formula, symmetry, functional, cell volume per atom [Å³ per atom]
H2I8KRu, "C2/m, No. 12", ML-r²SCAN+rVV10, 36
Ca-Ni-Sn compound Ca2NiSn8, "P4/mmm, No. 123", ML-DFT-r2SCAN, 25